According to ML-r²SCAN, amorphous La0.49Si0.3Sc0.21O1.004N0.43 (remark: a learned potential made the glass) has a formation energy per atom of -2.82 eV per atom.
At the ML-r2SCAN+rVV10 with HSE06 band edges level, a Te substitutional on Bi in monoclinic strontium bismuth oxide (SrBi2O4) (C2/m, no. 12) (remark: further charges may be stable) shows a (0/+) CTL above the VBM of 3.10 eV.
At the ML-r2SCAN+rVV10 with HSE06 band edges level, ZrSiO4(100) with a TiN(001) overlayer shows a ΦBn of 1.19 eV.
According to ML-r²SCAN, Ru in dilute solid solution in fcc Re has an E_sol relative to the pure solute element of -0.23 eV.
At the ML-r2SCAN with HSE06's shift level, amorphous Si83Bi17 oxide (remark: a learned potential made the glass; this method failed a lab check) shows an estimated optical gap E_opt from Tauc extrapolation of 5.04 eV.
According to an ML model of the study of a defect (r2SCAN, against HSE06's band edges), H in an interstitial position in tetragonal silver beryllium gallium telluride (AgBe2GaTe4) (I-4, no. 82) (remark: further charges may be stable) has a ΔHf of the defect at EF = E_VBM + Eg/2 in its most favorable growth limit of 1.90 eV.
At the ML-r²SCAN level, Li6TlPb3 (P21/m) shows a formation enthalpy of -0.33 eV per atom.
At the ML-r2SCAN+rVV10 level, the (010) surface of orthorhombic intermetallic TiPd5Al (Pmm2, no. 25) shows a work function of 4.60 eV.
According to ML-r2SCAN with HSE06 band edges, Al on C's site in CH2N5Rb (Pnma) (remark: further charges may be stable) has a (0/+) CTL above the VBM of 1.56 eV.
According to ML-HSE06 + spin-orbit coupling, the junction between Ga0.1875In0.8125P and In0.3125Al0.1875Ga0.5As, coherently strained to (110)-oriented Ge (remark: this method failed a lab check) has a valence band offset of In0.8125Ga0.1875P with respect to In0.3125Al0.1875Ga0.5As of -0.37 eV.
At the ML-r2SCAN+rVV10 level, amorphous (SiO2)0.742(P2O5)0.094(La2O3)0.094(Al2O3)0.069 (remark: a learned potential made the glass) shows an E-modulus of 64 GPa.
According to ML-r²SCAN, monoclinic lanthanum hafnium oxide (La2HfO5) (P2_1/c, no. 14) has a r2SCAN high-frequency relative permittivity of 4.34.
According to ML-HSE06 + spin-orbit coupling, the junction between Al0.6875In0.3125As and AlP, coherently strained to (001)-oriented In0.375Ga0.625As (remark: this method failed a lab check) has a valence band offset of In0.3125Al0.6875As with respect to AlP of 0.34 eV.
At the ML-r²SCAN level, monoclinic intermetallic MgPd2Au2 (C2/m, no. 12) shows an estimated E_gap of 0.00 eV.
According to ML-r²SCAN, monoclinic Na2C2O4S8·3H2O (C2, no. 5) has a hole effective mass mp* of 6.8 mₑ.
According to ML-r²SCAN, La3Ni2Cu9 (Immm) has a resistivity ρ at 300 K of 37.1 uOhm cm.
According to ML-HSE06 + spin-orbit coupling, In0.9375Al0.0625As0.75P0.25/In0.625Al0.375As on AlAs0.125Sb0.875(001) (remark: this method failed a lab check) has a conduction band offset of In0.625Al0.375As with respect to In0.9375Al0.0625As0.75P0.25 of 0.28 eV.
According to ML-r²SCAN, Au3Si on amorphous HfO2 (remark: a learned potential made the glass) has a work of separation with slabs frozen at the interface geometry of 1.36 J/m2.
According to ML-r2SCAN+rVV10, CsRb(Br2)Cl (Cm) has a hole effective mass mp* of 5.2 mₑ.
At the ML-HSE level, hexagonal thallium cobalt bromide (TlCoBr3) (P6_3/mmc, no. 194) shows an optical permittivity ε_opt of 4.23.
At the ML-r2SCAN+rVV10 with HSE06 band edges level, P63/mmc Pm(0001) on Pnma LaYO3(110) (remark: this method failed a lab check; 4f levels left out) shows a ΦBn of 1.92 eV.
At the ML-r2SCAN+rVV10 with HSE06 band edges level, Nb vacancy in Ta7Nb7In2SeS44 (P-1) (in the growth that favours it most) (remark: further charges may be stable) shows an energy of defect formation with the Fermi level at the gap centre of 1.67 eV.
According to ML-rev-vdW-DF2, monoclinic LiPtAsS2 (P2_1, no. 4) has a formation enthalpy of -0.68 eV per atom.
According to ML-HSE06 + spin-orbit coupling, Hg0.4375Mg0.5625S/Hg0.5Zn0.5S on InP(001) (remark: this method failed a lab check) has a valence band offset of Hg0.4375Mg0.5625S with respect to Hg0.5Zn0.5S of -0.48 eV.
At the ML-r2SCAN+rVV10 level, Ni6Sr2Pd (Fm-3m) shows a formation enthalpy of 0.06 eV per atom.
At the ML-HSE06 + spin-orbit coupling level, the junction between Cd0.9375Zn0.0625Te and MgTe0.875Se0.125, coherently strained to (001)-oriented CdTe (remark: this method failed a lab check) shows a valence band offset of Zn0.0625Cd0.9375Te with respect to MgSe0.125Te0.875 of 0.66 eV.
At the ML-r²SCAN level, the (103) surface of WNb2C2 (Immm) shows an OOH adsorption energy (r2SCAN) of 2.10 eV.
At the ML-r²SCAN level, orthorhombic barium cerium titanium oxide (Ba4CeTiO8) (Cmmm, no. 65) shows a formation enthalpy of -3.26 eV per atom.
At the ML-r2SCAN with HSE06's shift level, amorphous Sn21Si23Te22S34 (at.%) (remark: a learned potential made the glass; this method failed a lab check) shows an estimated optical gap E_opt from Tauc extrapolation of 1.23 eV.
At the ML-r2SCAN+U and HSE06 level, Ni3OF5 (C2/m) shows an ε(0) of 5.56.
At the ML-r2SCAN+rVV10 with HSE06 band edges level, C2/c Pd5B2(100) on Ama2 Sr2SnS4(010) (remark: this method failed a lab check) shows a ΦBn of 1.43 eV.
At the ML-HSE06 + spin-orbit coupling level, the junction between Ga0.625In0.375Sb and Ga0.1875Al0.8125Sb, coherently strained to (001)-oriented InAs (remark: this method failed a lab check) shows a conduction band offset of Al0.8125Ga0.1875Sb with respect to In0.375Ga0.625Sb of 0.52 eV.